Machine-learning estimates, not calculations

Within ML-r2SCAN+rVV10, cubic GeTe (100) deposited on TlBiTe2 (10-14) is found to have a work of separation per unit area of 0.5 J m-2.
Within ML-r2SCAN+rVV10, Hf (10-11) deposited on TiO2 (110) [P42/mnm] (remark: this method failed a lab check: work of separation) is found to have a work of separation per unit area of 3.4 J m-2.
Ca (110) deposited on Ni3P (101) was studied in ML-r2SCAN+rVV10, where its work of separation per unit area equals 2.7 J m-2.
Hf5Ge3 (10-10) deposited on Ca3WO6 (010) was studied in ML-r2SCAN+rVV10 (remark: this method failed a lab check: work of separation), where its work of separation per unit area equals 2.6 J m-2.
Within ML-r2SCAN+rVV10, P63/mmc Ru(10-10) on P63mc KSnAs(10-10) (remark: this method failed a lab check: work of separation) is found to have a work of separation per unit area of 2.2 J m-2.
Within ML-r2SCAN+rVV10, Pbcn Mo2C(101) on Pm-3m BaZrO3(110) (remark: this method failed a lab check: work of separation) is found to have a work of separation per unit area of 1.8 J m-2.
Within ML-r2SCAN+rVV10, R-3m CaCN2(01-12) on Pmmm KAuO2(011) is found to have a work of separation per unit area of 0.5 J m-2.
ThNi2 (10-11) deposited on NiB (111) was studied in ML-r2SCAN+rVV10, where its work of separation per unit area equals 3.6 J m-2.
P6/mmm VB2(10-12) on P42/mnm TaO2(100) was studied in ML-r2SCAN+rVV10, where its work of separation per unit area equals 2 J m-2.
CoSn2 (110) deposited on Sn (101) was studied in ML-r2SCAN+rVV10, where its work of separation per unit area equals 1.5 J m-2.
Within ML-r2SCAN+rVV10, Co2FeAl (110) deposited on CaO (100) (remark: this method failed a lab check: work of separation) is found to have a work of separation per unit area of 0.8 J m-2.
Within ML-r2SCAN+rVV10, the interface between Cr (110) and ThO2 (111) (remark: this method failed a lab check: a work of adhesion's change between two substrates) is found to have an interface separation energy of 1.7 J m-2.
Nb3S4 (10-10) deposited on Ta4N5 (001) was studied in ML-r2SCAN+rVV10, where its work of separation per unit area equals 2.1 J m-2.
ZrTe2 (0001) deposited on Sr2PdO3 (001) was studied in ML-r2SCAN+rVV10 (remark: this method failed a lab check: work of separation), where its work of separation per unit area equals 0.5 J m-2.
the interface between La (001) and Mo2N (101) was studied in ML-r2SCAN+rVV10 (remark: this method has passed no lab check, and failed one on pairs that react), where its interface separation energy equals 3.4 J m-2.
Within ML-r2SCAN+rVV10, the interface between CuPd (110) and NaTaO3 (001) (remark: this method failed a lab check: a work of adhesion's change between two substrates) is found to have an interface separation energy of 1.1 J m-2.
Pm-3m AuZn(100) on P63/mmc K3As(0001) was studied in ML-r2SCAN+rVV10 (remark: this method failed a lab check: work of separation), where its work of separation per unit area equals 1.1 J m-2.
the interface between NiAl (110) and B-terminated MgB2 (0001) was studied in ML-r2SCAN+rVV10 (remark: this method has passed no lab check, and failed one on pairs that react), where its interface separation energy equals 4.1 J m-2.
Within ML-r2SCAN+rVV10, TbHg (110) deposited on Sb2TeSe2 (0001) (remark: this method failed a lab check: work of separation) is found to have a work of separation per unit area of 1.6 J m-2.
Within ML-r2SCAN+rVV10, Cmcm HfGe2(010) on Fd-3m Ti2C(100) is found to have a work of separation per unit area of 2.8 J m-2.
Within ML-r2SCAN+rVV10, NbSi2 (10-11) deposited on Ag (110) is found to have a work of separation per unit area of 2.1 J m-2.
Within ML-r2SCAN+rVV10, Nb (110) deposited on Cr (110) is found to have a work of separation per unit area of 4 J m-2.
Within ML-r2SCAN+rVV10, TbHg (110) deposited on AgAlSe2 (101) (remark: this method failed a lab check: work of separation) is found to have a work of separation per unit area of 1.6 J m-2.
Within ML-r2SCAN+rVV10, Co2FeGa (111) deposited on Pt2Ge3 (100) is found to have a work of separation per unit area of 3.8 J m-2.
P21/m HfSe3(10-1) on I-42d SiO2(110) was studied in ML-r2SCAN+rVV10, where its work of separation per unit area equals 0.8 J m-2.
Pm-3n W(100) on Pm-3n Nb3Te(110) was studied in ML-r2SCAN+rVV10, where its work of separation per unit area equals 5.7 J m-2.
Within ML-r2SCAN+rVV10, WSi2 (001) deposited on Ba2SnO4 (001) (remark: this method failed a lab check: work of separation) is found to have a work of separation per unit area of 1.1 J m-2.
Within ML-r2SCAN+rVV10, ScPtSb (110) deposited on Sr3BiN (110) is found to have a work of separation per unit area of 0.9 J m-2.
Al(001) on TiAl-ended Ti3AlN(001) (antiperovskite structure) was studied in ML-r2SCAN+rVV10 (remark: this method has passed no lab check, and failed one on pairs that react), where its interface separation energy equals 2.5 J m-2.
CrB (111) deposited on Pd (100) was studied in ML-r2SCAN+rVV10, where its work of separation per unit area equals 4.1 J m-2.
Within ML-r2SCAN+rVV10, Pm-3m LiTl(111) on P42/mnm TaO2(101) is found to have a work of separation per unit area of 1.3 J m-2.
Within ML-r2SCAN+rVV10, LaGa2 (10-12) deposited on Ra (110) is found to have a work of separation per unit area of 1.4 J m-2.